Rough figures, taken from calculations and perturbed at random.

Density functional theory with approximate r2SCAN+rVV10 with HSE06 band edges puts the barrier height Φ$_{Bp}$ for the single-layer Bi$_{2}$Se$_{3}$/Zn(0001) interface (remark: this method failed a lab check: a barrier's change between two contacts, against spectra) at 1.18 eV.
The barrier height Φ$_{Bp}$ obtained with approximate r2SCAN+rVV10 with HSE06 band edges for Fm-3m YSb(100) on I4/mmm Ba2PbO4(001) (remark: this method failed a lab check: a barrier's change between two metals on one substrate) is 2.26 eV.
Note that the approximate r2SCAN+rVV10 with HSE06 band edges barrier height Φ$_{Bp}$ for monolayer WSSe (S side down) on Ir(110) (remark: this method failed a lab check: a barrier's change between two contacts, against spectra) is 1.29 eV.
For the crystalline Ti$_{3}$TaC$_{4}$/ZrO$_{2}$ interface, interfacial oxygen 4.5 nm⁻² (remark: a learned potential made the glass; doubtful), approximate r2SCAN with HSE06 band edges gives the barrier height Φ$_{Bp}$ as about 3.85 eV.
Within approximate r2SCAN with HSE06 band edges, the barrier height Φ$_{Bp}$ for Ti2AlC on ZnO(000-1) (remark: this method failed its lab check) comes to 3.30 eV.
In this work, the barrier height Φ$_{Bp}$ for the single-layer PtTe$_{2}$/ZrSiS interface (remark: this method failed a lab check: a barrier's change between two contacts, against spectra) at the approximate r2SCAN+rVV10 with HSE06 band edges level is -0.5 eV.
Approximate r2SCAN+rVV10 with HSE06 band edges | tetragonal CoSn$_{2}$(110) on an orthorhombic BaSi$_{2}$O$_{5}$(100) substrate (remark: this method failed a lab check: a barrier's change between two metals on one substrate) | barrier height Φ$_{Bp}$ | 4.05 eV
This section concerns Pnnm Pd2B(110) on F-43m CuI(110) (remark: this method failed a lab check: a barrier's change between two metals on one substrate), whose barrier height Φ$_{Bp}$ in approximate r2SCAN+rVV10 with HSE06 band edges is 0.6 eV.
Estimated barrier height Φ$_{Bp}$ for a Ti$_{5}$Ge$_{3}$/O-terminated diamond(111) Schottky contact (remark: this method failed its lab check) (approximate r2SCAN with HSE06 band edges): about 2.06 eV.
In the approximate r2SCAN with HSE06 band edges description of a ScRh$_{3}$/6H-SiC(0001) Schottky contact (remark: this method failed its lab check), the barrier height Φ$_{Bp}$ is 1.74 eV.
The approximate r2SCAN with HSE06 band edges result for the barrier height Φ$_{Bp}$ of the crystalline Nb$_{3}$YN$_{4}$/HfSiO$_{4}$ interface, interfacial oxygen 2 nm⁻² (remark: a learned potential made the glass; doubtful) is about 3.93 eV.
For Sb on Ge(111), the barrier height Φ$_{Bp}$ expected from approximate r2SCAN with HSE06 band edges is about 0.22 eV.
The approximate r2SCAN with HSE06 band edges value of the barrier height Φ$_{Bp}$ for a Ni$_{3}$Sb/AlSb(001) Schottky contact (remark: this method failed its lab check) is 0.70 eV.
The short answer is that the approximate r2SCAN with HSE06 band edges barrier height Φ$_{Bp}$ for a TiSi$_{2}$/Si(111) Schottky contact, with segregated Cl (remark: this method failed its lab check) is 1.36 eV.
The approximate r2SCAN with HSE06 band edges data give the barrier height Φ$_{Bp}$ for ZrRh3 on AlN(000-1) (remark: this method failed its lab check) as 3.38 eV.
Checked the approximate r2SCAN with hybrid band edges valence-band offset ΔE$_{v}$ (barrier for holes) for InGaAs$_{2}$ with a Ga$_{0.7}$Si$_{0.3}$O$_{1.65}$ overlayer (remark: a learned potential made the glass; this method failed its lab check) and got about 4.0 eV.
